Estimates from a network trained on simulations for real and hypothetical materials (not simulated directly)

With ML-r2SCAN meta-GGA, we obtain for CaYFe₄Ge₄ [C222₁] a G of 51 GPa.
Calculations on Ni₄H₆Se₃Br₂O₃ [P1̄] with ML-r²SCAN+U yield a G of 14.9 GPa.
With ML-DFT (PBEsol), we obtain for TiGe₃ [R3m] a G of 60 GPa.
Calculations on Y₁₂ZnIn₇Ga₁₂Ni₄ [P6̄2m] with ML-r2SCAN meta-GGA yield a G of 51 GPa.
Calculations on Pd₅Sb [Cmmm] with ML-r2SCAN meta-GGA yield a G of 39.3 GPa.
Calculations on Mg2SbSn [Amm2] with ML-r2SCAN meta-GGA yield a G of 14.7 GPa.
Calculations on ScHf₂NbGe₈ [Imm2] with ML-r2SCAN meta-GGA yield a G of 80 GPa.
Calculations on Tl₅Ti₈O₁₈ [Pm] with ML-r2SCAN meta-GGA yield a G of 28.9 GPa.
With ML-r2SCAN meta-GGA, we obtain for SnPd2Ag [Cm] a G of 31.8 GPa.
Calculations on La₂Zn₂Ga₃IrPd [C2/m] with ML-r2SCAN meta-GGA yield a G of 31.7 GPa.
Calculations on ZnNiMn₃O₈ [R3̄m] with ML-r²SCAN+U yield a G of 69 GPa.
Calculations on YAu₃Al₂ [P6₃/mmc] with ML-r2SCAN meta-GGA yield a G of 43.7 GPa.
With ML-r²SCAN+rVV10, we obtain for Ti₂PTe₁₀ [P2₁2₁2] a G of 11.7 GPa.
With ML-r²SCAN+U, we obtain for Ni₄B₂S₆O₂₅ [P3̄] a G of 48.8 GPa.
Calculations on ZnGa₂ [I4₁/acd] with ML-DFT (PBEsol) yield a G of 20.4 GPa.
With ML-r2SCAN meta-GGA, we obtain for SiAg3BO5 [P63/m] a G of 25.8 GPa.